Estimated by a model fitted to DFT

Compound & Space group & Case & Functional & Result \\
\hline
bixbyite In2O3 & - & nearest-neighbor pair of interstitial hydrogen and interstitial carbon & estimated HSE06 & charge-conserving binding energy for C_i(0) + H_i(+1) → C_i–H_i(+1) 0.94 eV \\
HfZrO4 & Pc & nearest-neighbor pair of a F_i interstitial and strontium replacing a hafnium atom, an ordered alloy & ML-predicted HSE06 & E_B (neutral) 1.48 eV \\
monoclinic HfO2 & - & one W atom in place of a host Hf atom next to the Ti_Hf substitutional defect & estimated HSE06 & equilibrium binding energy at mid-gap 0.16 eV \\
wurtzite GaN & - & substitutional Ga on the N site as a nearest neighbour of the C_N substitutional defect & ML-HSE06 & binding energy of the neutral pair 2.21 eV \\
3C-SiC & - & Ga on Si's site next to Pt on Si's site & ML-HSE06 & neutral-state association energy 0.62 eV \\
alpha-quartz SiO2 & P3221 & nearest-neighbour pair of a single S atom replacing O and a single Na atom replacing Si & ML-predicted HSE06 & binding energy with the Fermi level at the conduction band's bottom 0.96 eV \\
β-Ga2O3 & - & Se on the O sublattice as a nearest neighbour of F at a site normally held by O & ML-HSE06 & binding energy (positive if they attract) (Fermi level at mid-gap) 0.17 eV \\